Machine-learning estimates, not calculations

According to ML-estimated r2SCAN+rVV10, P6222 TaGe2 (0001) grown on Im-3m Na (111) has a work of separation (WoS) of 1.11 J/m².
According to ML-estimated r2SCAN+rVV10, P-3m1 Sm2O2S (01-11) grown on P6/mmm Li3N (10-10) has a work of separation (WoS) of 0.91 J/m².
According to ML-estimated r2SCAN+rVV10, P4/mmm FePt (101) grown on F-43m HoNiSb (110) (remark: this method failed a lab check: work of separation) has a work of separation (WoS) of 2.68 J/m².
According to ML-estimated r2SCAN+rVV10, Fm-3m NbN(100) on Pm-3m SrZrO3(100) (remark: this method failed a lab check: work of separation) has a work of separation (WoS) of 1.33 J/m².